Estimates from a network trained on simulations:

Calculations on the dysprosium hafnium zirconium nitride Dy4HfZr3N6 in C2/m, no. 12 with ML-r2SCAN yield an average linear thermal expansion coefficient at 300 K of 6.9 ppm/K.
With ML-r²SCAN+rVV10, we obtain for a two-layer TaSe3 slab (remark: this method failed a lab check) an interfacial work of separation of 0.381 J/m².
Calculations on the (110) surface plane of Ga2PSe in P4/mmm, no. 123 with ML-PBEsol yield a surface energy of 0.34 J/m².
With ML-r2SCAN, we obtain for Co3Mn/a-SiO2 (remark: a learned potential made the glass) an unrelaxed interfacial separation energy per unit area of 1.13 J/m².
With ML-r2SCAN, we obtain for Ca3Mg2Ni3W8O32 in P2, no. 3 a high-frequency dielectric constant ε_∞ of 4.41.
Calculations on the cobalt chloride CoCl3 in C2, no. 5 with ML-r²SCAN+U yield an effective mass of holes of 3.9 m_0.
With ML-r2SCAN, we obtain for Rb3AmF8 in I4/mmm an effective mass of holes of 16.5 m_0.
With ML-r2SCAN, we obtain for Fe80Y8Ni5B7 glass (remark: a learned potential made the glass) a mass density (ρ) of 7.13 g/cm^3.
With ML-r2SCAN, we obtain for Hf7NbCuC6 in Cmcm a formation enthalpy of -0.87 eV per atom.
Calculations on Li2Zn3O2Cl4 in C2/m with ML-r²SCAN+U yield a formation enthalpy of -1.72 eV per atom.
Calculations on Ra3Ge2Si2Se in I4cm with ML-GW (G0W0 from r²SCAN) yield an estimated E_gap of 1.67 eV.
With ML-r2SCAN, we obtain for the Mg-Dy compound Mg15Dy in P-6m2, no. 187 a formation enthalpy of 0.00 eV per atom.
Calculations on the (100) surface plane of Bi2O2(C4O4) in C2/m, no. 12 with ML-r²SCAN+rVV10 yield an ionisation energy of 5.68 eV.
With ML-r²SCAN+rVV10, we obtain for (ZnO)0.96(GeO2)0.04 glass (remark: a learned potential made the glass) a mass density (ρ) of 5.45 g/cm^3.
With ML-r²SCAN+rVV10 with HSE06 band edges, we obtain for a film of P-3m1 MgCl2(0001) on R-3m CdCN2(01-12) a ΔE_v (MgCl2 relative to CdCN2) of -3.45 eV.
Calculations on the indium gallium selenide InGa9Se13 in P21212, no. 18 with ML-r²SCAN+rVV10 (remark: without LO-TO splitting) yield a highest Γ-point phonon frequency of 304 cm^-1.